Learned estimates of DFT results for known or invented materials.

* In3PtTe3 in R3m: ML-r2SCAN plasma frequency 2.9 eV
* ZrCoGa5 in P4/mmm: ML-r2SCAN plasma frequency 5.1 eV
* Ti3MoN4 in Pm-3m: ML-r2SCAN plasma frequency 7.5 eV
* CaHf3In5Pt in I-4: ML-r2SCAN plasma frequency 2.3 eV
* Rh3Sc2Ga in P-3m1: ML-r²SCAN, from the Fermi surface mean plasma frequency 2.2 eV
* MgCoIn in P42/mmc: ML-r2SCAN plasma frequency 2.1 eV
* Ca6La4Al3Cu8Ir8 in Immm: ML-r2SCAN plasma frequency 2.6 eV
* Sr18In5Si2GeAs10 in P-3m1: ML-r2SCAN plasma frequency 1.2 eV